Machine-learning estimates, not calculations

Within surrogate HSE06 hybrid DFT, the Zr–vacancy pair moving on the Ga sublattice in zinc blende gallium phosphide (q = -2) is found to have a migration barrier of 2.22 eV.

Within ML-HSE06 hybrid DFT, the S–vacancy pair moving on the O sublattice in polar orthorhombic hafnium oxide (q = -2) is found to have a migration barrier of 3.24 eV.

Within ML-estimated r2SCAN meta-GGA, migration of the Cr interstitial in rutile tin dioxide (q = +1) is found to have a migration barrier of 0.41 eV.

Within estimated r2SCAN meta-GGA, the Sr–vacancy pair moving on the Ga sublattice in wurtzite gallium nitride (q = -4) is found to have a migration barrier of 2.53 eV.

Within estimated r2SCAN meta-GGA, migration of the O interstitial in zinc blende gallium arsenide (q = 0) is found to have a migration barrier of 1.92 eV.

Within estimated HSE06 hybrid DFT, migration of the Mn interstitial in θ-alumina (q = +3) is found to have a migration barrier of 0.99 eV.

Within surrogate r2SCAN meta-GGA, migration of the Ba interstitial in monoclinic zirconia (q = +2) is found to have a migration barrier of 2.03 eV.

Within ML-HSE06 hybrid DFT, the Y–vacancy pair moving on the Mg sublattice in rock salt magnesium oxide (q = -1) is found to have a migration barrier of 2.79 eV.

The Lu–vacancy pair moving on the Si sublattice in fluorite-type cobalt disilicide was studied in ML-estimated r2SCAN meta-GGA, where its migration barrier equals 2.39 eV.

Within ML-predicted HSE06 hybrid DFT, Se migration by the vacancy mechanism in Y2O3 (Ia-3) (bixbyite, on O's site, paired with a vacancy of O, charge 0) is found to have a migration barrier of 3 eV.

Migration of the Sb interstitial in orthorhombic yttrium fluoride (q = +1) was studied in surrogate r2SCAN meta-GGA, where its migration barrier equals 0.88 eV.

Within ML-predicted r2SCAN meta-GGA, migration of the Sr interstitial in zinc blende indium phosphide (q = +2) is found to have a migration barrier of 1.36 eV.